Within ML-DFT-r2SCAN, the (110) surface of BaAgB3O6 (C2221) is found to have a surface energy γ of 0.54 J/m2.